Surrogate-model predictions

Formula  Space group  System  Theory  Remark  Result
monoclinic ZrO2  P21/c  Ca on Zr's site next to interstitial Cr  surrogate HSE06  -  binding energy (positive if they attract) (Fermi level at the host's own trapped hole's level) 0.47 eV
HfZrO4  Pc  Al on Hf's site next to interstitial Mn, an ordered alloy  ML-predicted HSE06  shallow levels aren't counted  transition level below conduction band (+2/+1) 3.15 eV
β-Ga2O3  -  complex formed by a Ta dopant on a Ga site and a N dopant on an O site  ML-HSE06  -  binding energy (positive if they attract) (N_O(0) + Ta_Ga(+2) → N_O–Ta_Ga(+2)) -0.18 eV
tungstenite (WS2)  P63/mmc  complex formed by a Ti dopant on a W site and a Re dopant on a W site  surrogate HSE06  -  binding energy (positive if they attract) (Fermi level at the conduction band's bottom) 0.49 eV
ZnO  P63mc  B migration by the vacancy mechanism, wurtzite, on Zn's site, paired with a vacancy of Zn, charge -1  ML-r²SCAN  -  migration barrier 1.85 eV
bixbyite In2O3  Ia-3  As on In's site next to a vacancy of O  surrogate HSE06  shallow levels aren't counted  transition level below conduction band (+2/0) 0.06 eV
zinc-blende GaAs  -  complex formed by Li in an interstitial position and a F dopant on an As site  ML-HSE06  -  binding energy (positive if they attract) (F_As(0) + Li_i(+1) → F_As–Li_i(+1)) 0.53 eV
GaP  F-43m  vacancy-mediated N diffusion on the P sublattice, zinc-blende, 3- charge state  surrogate r²SCAN  -  migration barrier 2.64 eV
ZnGaInO4  P2/m  complex formed by the Ga vacancy and a Re dopant on an In site, ordered alloy  surrogate HSE06  shallow levels aren't counted  transition level below conduction band (0/-1) 0.32 eV
α-quartz SiO2  P3221  Hf on Si's site next to S on O's site  ML-predicted HSE06  shallow levels aren't counted  transition level below conduction band (+1/0) 5.63 eV
GaSb  F-43m  Ba interstitial migration, zinc-blende, 2+ charge state  estimated HSE06  -  migration barrier 1.47 eV
sinoite (Si2N2O)  -  complex formed by a S dopant on an O site and a Lu dopant on a Si site  ML-predicted HSE06  -  binding energy (positive if they attract) (Lu_Si(0) + S_O(0) → Lu_Si–S_O(0)) 1.37 eV
CaF2  Fm-3m  vacancy-mediated Zr diffusion on the Ca sublattice, fluorite-type, neutral charge state  ML-r²SCAN  -  migration barrier 3.03 eV
Si3N4  P63/m  vacancy-mediated Ga diffusion on the N sublattice, β-phase, 1- charge state  estimated HSE06  -  migration barrier 4.56 eV
TaLiO3  R3c  Nb interstitial migration, rhombohedral, 2+ charge state  ML-estimated HSE06  -  migration barrier 2.5 eV
SiC  F-43m  In migration by the vacancy mechanism, 3C, on Si's site, paired with a vacancy of Si, charge -2  surrogate r²SCAN  -  migration barrier 3.98 eV